Estimated by a model fitted to DFT

{"compound": "CuS2(110) deposited on Sr3SiO(001)", "method": "ML-estimated r²SCAN+rVV10", "remark": "this method failed a lab check: work of separation", "work of interfacial separation [J/m²]": 2.18}
{"compound": "MoSi2(101) deposited on Sr2NBr(0001)", "method": "ML-estimated r²SCAN+rVV10", "remark": "this method failed a lab check: work of separation", "work of interfacial separation [J/m²]": 0.32}
{"compound": "ZrTe(10-11) deposited on BaO(100)", "method": "ML-estimated r²SCAN+rVV10", "remark": "this method failed a lab check: work of separation", "work of interfacial separation [J/m²]": 1.3}
{"compound": "Y(0001)/andalusite-structured Al2SiO5(001)", "method": "ML-estimated r²SCAN+rVV10", "remark": "this method failed a lab check: a work of adhesion's change between two substrates", "work of separation (WoS) [J/m²]": 2.2}
{"compound": "MoP(0001) deposited on WC(10-10)", "method": "ML-estimated r²SCAN+rVV10", "work of interfacial separation [J/m²]": 5.91}
{"compound": "Fm-3m YH2(110) on P6222 CrSi2(10-10)", "method": "ML-estimated r²SCAN+rVV10", "remark": "this method failed a lab check: work of separation", "work of interfacial separation [J/m²]": 2.48}
{"compound": "I-42m Cu2CdSiTe4(001) on I4/mmm Ba2ZrO4(001)", "method": "ML-estimated r²SCAN+rVV10", "work of interfacial separation [J/m²]": 0.81}
{"compound": "P63/mmc Mo2GaC(0001) on P212121 GeF2(101)", "method": "ML-estimated r²SCAN+rVV10", "remark": "this method failed a lab check: work of separation", "work of interfacial separation [J/m²]": 1.74}
{"compound": "Na(110) on SrMoO3(110) (cubic perovskite structure)", "method": "ML-estimated r²SCAN+rVV10", "remark": "this method has passed no lab check, and failed one on pairs that react", "work of separation (WoS) [J/m²]": 0.8}
{"compound": "MoSi2(001) deposited on CaGa2As2(10-14)", "method": "ML-estimated r²SCAN+rVV10", "remark": "this method failed a lab check: work of separation", "work of interfacial separation [J/m²]": 1.26}
{"compound": "I-4 ZnAl2Se4(100) on I41/a SrWO4(001)", "method": "ML-estimated r²SCAN+rVV10", "work of interfacial separation [J/m²]": 0.25}
{"compound": "TiAl(101) deposited on TaN(11-20) [P-6m2]", "method": "ML-estimated r²SCAN+rVV10", "work of interfacial separation [J/m²]": 4.48}
{"compound": "Ce(001)/lithium metasilicate-structured Li2SiO3(100)", "method": "ML-estimated r²SCAN+rVV10", "remark": "this method failed a lab check: a work of adhesion's change between two substrates", "work of separation (WoS) [J/m²]": 0.85}
{"compound": "CuAu(110) deposited on SrF2(111)", "method": "ML-estimated r²SCAN+rVV10", "remark": "this method failed a lab check: work of separation", "work of interfacial separation [J/m²]": 0.53}
{"compound": "ScGe(111) deposited on Ca3Ti2O7(110)", "method": "ML-estimated r²SCAN+rVV10", "remark": "this method failed a lab check: work of separation", "work of interfacial separation [J/m²]": 0.99}
{"compound": "Fm-3m SrPo(100) on R-3m LiCoO2(0001)", "method": "ML-estimated r²SCAN+rVV10", "work of interfacial separation [J/m²]": 0.91}